Estimates, from a fitted model

# ML-estimated energy gap [electronvolts]; ML-estimated rigidity modulus [GPa]
K1.7Na0.3Cd3Te4 | 2.08 9.5
ErBrO | 5.59 27.4
CuNi4GaS8 | 0.45 37.7
Gd2GaFeO6 | 2.56 81
Fe2Te3Zn (Pnma, orthorhombic) | 0.64 18.5
Fd-3m Gd2CrP0.05V0.95O7 | 2.28 73
Pr1.97Ce0.03CuO4 | 1.66 68
SrLa1.96Y0.04Ti3O10 | 3.37 77
Ba0.81Pb0.19HfO3 | 4.48 91
SrPtSO6 | 2.70 38.5
Nd0.6Dy0.4Br3 | 4.20 12.6
O0.97N0.03 | 3.30 5.2
Pc In4GeSe7 | 1.83 14.9
Na0.3K0.7BaB5O9 | 4.40 23.5
Zn3As0.88P1.12 | 1.03 35.1
LiNi0.45Ga0.002Al0.048Co0.5O2 | 0.89 68
W0.96Si0.04Se2 | 1.58 35.6
Ba2Al3Ge2H5 | 1.22 27.2
Rb4GeSe4 | 2.39 7.1
Hg2Sn0.1Ge0.9Se4 | 1.17 17.2
KNiP0.7As0.3O5H2 (Pmn2_1, orthorhombic) | 4.09 28.6
Rb12Dy2Br8O5 | 3.69 10.5
BaPdWO6 | 1.96 36.8
La2Ga0.264Al0.066SbS5 | 1.88 25.2